Crystal & Space group & System & Functional & Remark & Result \\
\hline
monoclinic Au2IrSr4 & C2/m, no. 12 & - & ML-r2SCAN & - & plasma energy ħω_p 2.63 eV \\
P63/mmc Hf(0001) on P-31m SrSb2O6(10-12) & - & - & ML-r2SCAN+rVV10 & this method failed a lab check & ideal work of separation (W_sep) 5.25 J/m^2 \\
Ag2CdSiSe2S2 & C2 & Nb on Si's site & ML-r2SCAN with HSE06 band edges & further charges may be stable & ε(0/-) − Ev 1.73 eV \\
orthorhombic GeN4Si2 & Pnma, no. 62 & (010) surface & ML-r2SCAN & - & ionization potential (IP) 6.09 eV \\
Ru & P63/mmc & dilute Cu solute & ML-r2SCAN & - & heat of solution with respect to the pure elemental solute 0.90 eV \\
amorphous Ti60Hf40 oxide & - & - & ML-r2SCAN+rVV10 & a learned potential made the glass & elastic modulus (E) 134 GPa \\
tetragonal Cs2CuKO2 & I4mm, no. 107 & - & ML-r2SCAN & without LO-TO splitting & maximum zone-center phonon frequency (no LO-TO splitting) 602 cm^-1 \\
monoclinic O4PrSb & P21/c, no. 14 & - & ML-r2SCAN & - & electron effective mass m* 0.51 mₑ \\
hexagonal Co3GdIn2 & P6/mmm, no. 191 & - & ML-r2SCAN & - & estimated Eg 0.00 eV \\
MgPt6Au & Fm-3m & (111) surface & ML-r2SCAN & - & surface formation energy 1.52 J/m^2 \\
monoclinic Br8CsF4Fr3Pd2 & C2/m, no. 12 & - & ML-r2SCAN+rVV10 & - & enthalpy of formation -1.53 eV per atom \\
triclinic NbNi2O6Sc & P-1, no. 2 & (10-1) surface & ML-r2SCAN+U & - & ionization potential (IP) 6.02 eV \\
Fm-3m BaO(100) on P63/mmc Li3P(0001) & - & - & ML-r2SCAN+rVV10 with HSE06 band edges & - & valence band discontinuity ΔEv (positive if higher in BaO) -1.74 eV \\
GaAsP (P content 12.5%)/GaAsSb (Sb content 25%) heterojunction, (001) orientation, at the in-plane lattice constant of InP & - & - & ML-HSE06 + spin-orbit coupling & this method failed a lab check & conduction band discontinuity ΔEc (positive if higher in GaAs0.75Sb0.25) -0.01 eV \\
platinum tetrafluoride (110) [Fdd2] on top of Lu4Zr3O12 (10-14) [R-3] & - & - & ML-r2SCAN+rVV10 & this method failed a lab check & ideal work of separation (W_sep) 1.59 J/m^2 \\
HfO2 & Pnma & interstitial H, in the growth that favours it most & ML-r2SCAN with HSE06 band edges & further charges may be stable & energy of defect formation with the Fermi level at the gap centre 1.47 eV \\
cubic AlIrMnTa & F-43m, no. 216 & - & ML-HSE06 & - & estimated Eg 1.10 eV \\
Ti5Te4/germanium (001) & - & - & ML-r2SCAN with HSE06 band edges & this method failed a lab check & n-type barrier height 0.58 eV \\
Zr2Rh/cadmium sulfide (0001) & - & - & ML-r2SCAN & - & interface energy -1.20 J/m^2 \\
tetragonal MgSi2 & I41/amd, no. 141 & - & ML-PBEsol & - & bulk modulus B 72 GPa \\
IrAl6Ge2 & P-62m & - & ML-r2SCAN & - & plasma energy ħω_p 5.01 eV \\
PtCoO2 (01-12) [R-3m]/zirconia (100) [P42/nmc] & - & - & ML-r2SCAN+rVV10 with HSE06 band edges & this method failed a lab check & n-type barrier height 2.85 eV \\
YMgInS4 & Imma & at 300 K & ML-r2SCAN & - & lattice thermal conductivity κl in the absence of isotopic disorder 6.2 W/m·K \\
SrPdAs2 & Cmcm & - & ML-r2SCAN+rVV10 & - & shear modulus μ 26.6 GPa \\
Mo3Ir on amorphous HfSiO4 & - & - & ML-r2SCAN & a learned potential made the glass; this method failed a lab check & effective workfunction Φ_eff 4.27 eV \\
monoclinic Ag5Au4In & C2/m, no. 12 & - & ML-r2SCAN & - & plasma energy ħω_p 7.43 eV \\
In0.3125Al0.6875As0.375Sb0.625/In0.3125Al0.6875As0.5Sb0.5 heterojunction, (001) orientation, at the in-plane lattice constant of Al0.625Ga0.375Sb & - & - & ML-HSE06 + spin-orbit coupling & this method failed a lab check & valence band discontinuity ΔEv (positive if higher in In0.3125Al0.6875As0.375Sb0.625) 0.06 eV \\
CaZn2P2 (0001) [P-3m1] on top of dysprosium oxytelluride (101) [I4/mmm] & - & - & ML-r2SCAN+rVV10 & this method failed a lab check & ideal work of separation (W_sep) 0.95 J/m^2 \\
trigonal O2STb2 & P-3m1, no. 164 & point defect Va(O) & ML-r2SCAN with HSE06 band edges & further charges may be stable; 4f levels left out & ε(+/0) − Ev 2.87 eV \\
orthorhombic CaO2Zn & Cmcm, no. 63 & (010) surface, from the bulk band edges & ML-HSE06 & - & ionization potential (IP) 6.44 eV \\
monoclinic O48Si16TeTi7 & P2, no. 3 & - & ML-r2SCAN & - & optical permittivity ε_opt 3.33 \\
calcium (111) [Fm-3m]/niobium pentoxide (001) [C2/c] & - & - & ML-r2SCAN+rVV10 with HSE06 band edges & this method failed a lab check & n-type barrier height 0.21 eV \\